According to ML-r²SCAN, Sr5Ru4O15 in P-3c1 has a bulk modulus of elasticity of 130 GPa.

According to ML-HSE, the (010) surface of C12H12CdI2N6 in P-1 (from the bulk band edges) has a CBM depth below vacuum of 3.68 eV.